amorphous Si0.48Sc0.27Ta0.25O1.99
functional: an ML model of a learned potential
specific mass: 3.98 g cm⁻³

K2PdSi5S12 [No. 12]
functional: ML-r2SCAN and r2SCAN+rVV10
static dielectric constant κ: 6.9

LaMg2AuZn [I4mm]
functional: ML-DFT (r2SCAN)
Drude plasma frequency: 5.14 eV

ScMnFeAl [No. 216]
functional: ML-DFT (r2SCAN)
predicted band-gap energy: 0.00 eV

Li2ZnSnS4 [No. 12], calculated at 300 K
functional: ML-DFT (r2SCAN)
lattice thermal conductivity κ_pure of isotopically pure material: 5.3 W m⁻¹ K⁻¹

Sc5Pb3 [P63/mcm]
functional: ML-DFT (r2SCAN)
predicted band-gap energy: 0.00 eV

Gd8BrCl7O8 [C2/m]
functional: ML-r2SCAN+rVV10 and HSE06
optical dielectric constant: 3.65

AlGaSb (Al fraction 0.375)–ZnMgTe (Zn fraction 0.8125) heterointerface on InP(001)
functional: ML-HSE06 with spin–orbit coupling
remark: this method failed a lab check
VBO (Al0.375Ga0.625Sb relative to Zn0.8125Mg0.1875Te): 0.81 eV

TiN(001)/WO2(111) interface
functional: ML-r2SCAN+rVV10
remark: this method failed a lab check
work of interfacial separation per unit area: 1.72 J m⁻²

amorphous Al0.59Bi0.36Ti0.05O1.53
functional: ML-r2SCAN+rVV10
remark: a learned potential made the glass
gravimetric density: 5.75 g cm⁻³

CuMgF5 [No. 15], S(F) defect
functional: ML-hybrid DFT (HSE06)
remark: further charges may be stable
(-1/0) acceptor level above the valence band: 3.42 eV

amorphous S0.49As0.2Te0.18Si0.13
functional: ML-r2SCAN+D3
remark: a learned potential made the glass
formation energy E_f: -0.24 eV/atom